Calculated results with some random noise added

According to approximate HSE06 hybrid DFT, vanadium interstitial migration in ZnTe (zinc telluride) (charge state 0, unpaired electrons: 3) (remark: The search reached its limit of time before it had tried every likely hop, so a lower path is likelier than usual; In r2SCAN, at the highest saddle, a mostly filled level lies 0.31 eV above the host's conduction edge, so with that method's gap the defect may not hold this charge there; If the spin changes on the way, to 5 unpaired electrons, the barrier in r2SCAN could be as low as 0.73 eV; If the spin changes on the way, to 5 unpaired electrons, the barrier in HSE06 could be as low as 0.82 eV) has an energy barrier for three-dimensional migration of 1.43 eV.
At the approximate r2SCAN level, migration of interstitial zinc in SiO2 [P3221] (α-quartz, charge 0) shows a migration barrier (along [0 0 1]) of 0.07 eV.
At the approximate HSE06 level, interstitial carbon diffusion in Y3Al5O12 [Ia-3d] (garnet, charge -2) shows a migration barrier (in all three dimensions) of 1.65 eV.
According to approximate HSE06, diffusing H interstitials [-1] in BAs [F-43m] (zinc-blende) has a long-range migration barrier (in all three dimensions) of 1.16 eV.
At the approximate r2SCAN level, Si_int in the 0 charge state in LaAlO3 [R-3c] (rhombohedral) (remark: r2SCAN's barrier changed by -0.34 eV from the smaller supercell to the larger, so it may not be converged in the cell's size) shows an energy barrier for diffusion (excluding formation) (in all three dimensions) of 1.5 eV.
According to approximate r2SCAN, Ni migration by the interstitial mechanism in Si [Fd-3m] (diamond-cubic, charge 0) has a migration energy (in all three dimensions) of 0.51 eV.
According to approximate HSE06, vacancy-assisted Li on Cd sites (with V_Cd) carrying total charge -3 in CdTe [F-43m] (zinc-blende) (remark: The guest and the vacancy have formal charges of one sign, so they may repel, and be kept together only by the definition) has a migration barrier (in all three dimensions) of 0.88 eV.
At the approximate r2SCAN level, interstitial Ni diffusion in GaP [F-43m] (zinc-blende, charge 0) shows a migration barrier (in all three dimensions) of 0.88 eV.
According to approximate r2SCAN, the -1 state of interstitially diffusing Sb in orthorhombic Si2N2O has a migration enthalpy (along [0 0 1]) of 0.23 eV.
According to approximate r2SCAN, interstitial Si in the +2 charge state in LiTaO3 [R3c] (rhombohedral) has a migration barrier (in all three dimensions) of 2.49 eV.
At the approximate r2SCAN level, diffusing Sb interstitials in charge state +3 in GeO2 (rutile) shows a migration barrier (in all three dimensions) of 2.3 eV.
According to approximate r2SCAN, Pt migration by the interstitial mechanism in CaF2 [Fm-3m] (fluorite-type, charge 0) has a migration barrier (in all three dimensions) of 0.17 eV.